Machine-learning estimates, not calculations

ML-DFT-HSE06 gives a Sn_W-Sc_W pair in 2H-tungsten diselenide (remark: shallow levels aren't counted) a charge-state transition level (2-/3-) referenced to the VBM of 1.13 eV.
ML-estimated DFT-HSE06 gives a F_O-Cl_O pair in A-lanthanum oxide (remark: shallow levels aren't counted) a charge-state transition level (4+/2+) referenced to the VBM of 0.37 eV.